Machine-learning estimates for real and hypothetical materials (not first-principles results):

When MgNi₃Zn₄ (#123) is calculated with ML-r²SCAN, the bulk modulus B_0 is 126 GPa.
When Ti-doped PbO glass (18 cation % Ti) is calculated with ML-r²SCAN (remark: a learned potential made the glass), the static dielectric constant ε_0 is 21.
We ran ML-r²SCAN on MnFe3Ge4 (Cm) and found that its bulk modulus B_0 is 95 GPa.
We ran ML-r²SCAN on a MgTi₄C₃N₂(010) slab (#12) and found that its γ_surf is 1.6 J/m2.
We ran ML-r²SCAN on ScIn₃ deposited on BAs(001) and found that its interfacial energy is 0.4 J/m2.
We ran ML-r²SCAN on Tm₂ZnO₂Cl₄ (#164) (remark: without LO-TO splitting) and found that its highest optical phonon frequency at Γ is 618 1/cm.
When NaAgZrS₃ (#63) is calculated with ML-r²SCAN, the total (electronic + ionic) dielectric constant is 58.
We ran ML-r²SCAN on iron-zinc-tungsten glass (81 at.% Fe, 10 at.% Zn and 9 at.% W) (remark: a learned potential made the glass) and found that its mass density is 9.1 g/cm^3.
We ran ML-r²SCAN on Ca₂Co₅B₄ (#69) and found that its predicted band-gap energy is 0.0 eV.
We ran ML-GGA-PBEsol on Zr₉Ga₈Sn₁₀ (#107) and found that its enthalpy of formation is -0.5 eV/atom.
When Ag₁₆PbSc₇O₃₂ (#82) is calculated with ML-HSE, the predicted band-gap energy is 0.3 eV.
We ran ML-r²SCAN+rVV10 on a hexagonal NbN(101̄1)/xenotime TbPO₄(100) stack (remark: this method failed a lab check) and found that its work of separation (WoS) is 1.6 J/m2.
When iron-hafnium-silicon-phosphorus glass (62 at.% Fe, 7 at.% Hf, 16 at.% Si and 15 at.% P) is calculated with ML-r²SCAN (remark: a learned potential made the glass), the mass density is 7.5 g/cm^3.
We ran ML-r²SCAN+U and HSE06 on Ge₆Mo₅W₃O₂₁ (#161) and found that its total (electronic + ionic) dielectric constant is 12.
When Ag5Pd4Sn (P4/mmm) is calculated with ML-r²SCAN, the Drude plasma energy ħΩ_p is 5.6 eV.
When Co migration by the interstitial mechanism in HfCoMo (Pnma) (path: the easiest) is calculated with ML-r²SCAN on a learned potential's paths, the E_mig is 0.7 eV.
When a BaCuGa(100) slab (#198) is calculated with an ML model of the study of adsorption in HSE06 (starting from r²SCAN+rVV10's structures), the energy of sulfur adsorption with the Heyd–Scuseria–Ernzerhof (HSE06) functional is -2.5 eV.
When Rh₃Cd₈ (#119) is calculated with ML-r²SCAN, the bulk modulus B_0 is 104 GPa.
We ran ML-HSE on LiPbVIrO₆ (#8) and found that its enthalpy of formation is -1.6 eV/atom.
We ran ML-r²SCAN on a LiCoS₂(001) slab (#11) and found that its γ_surf is 0.6 J/m2.
We ran ML-r²SCAN on V3CrPt12 (P4/mmm) and found that its bulk modulus B_0 is 249 GPa.
We ran ML-r²SCAN+rVV10 with HSE06 band edges on cubic RuAl(100) on top of fergusonite PrNbO₄(010) (remark: this method failed a lab check; 4f levels left out) and found that its n-type Schottky barrier height is 1.1 eV.
We ran ML-r²SCAN with HSE06's shift on amorphous H62Na38 oxide (remark: a learned potential made the glass; this method failed a lab check) and found that its predicted Tauc gap energy E_T is 4.9 eV.
When VAu₂ deposited on β-Ga₂O₃(100) is calculated with ML-r²SCAN, the interfacial energy is 0.7 J/m2.